Estimates, from a fitted model

# ML-estimated energy gap [eV]; ML-estimated thermal conductivity [W/(m K)]; ML-estimated formation enthalpy [eV/atom]
Tm2Ag2SeI12 = 1.75 0.355 -0.79
HoNi₀.₅₅₂Pd₀.₃₆₈Sb = 0.13 2.12 -1.1
Cs₂AgBi₀.₄Sb₀.₆Br₆ = 2.14 0.336 -1.2
NdNb₂GdO₈ = 4.70 2.74 -3.4
Ca₁₂Ge₁₇(Y₄O₂₉)₂ = 5.07 2.88 -2.8
Cu₂VO₃(AsO₄) = 2.49 2.54 -1.5
Zn₀.₈₃Si₀.₉₃Bi₁.₁₉₄Sb₀.₇₉₆Te₅ = 0.50 0.56 -0.25
Fm3̄m Pb₀.₅₉₁Cd₀.₂₇₇Sr₀.₁₁₈₈Mn₀.₀₁₃₂F₂ = 5.21 0.78 -2.6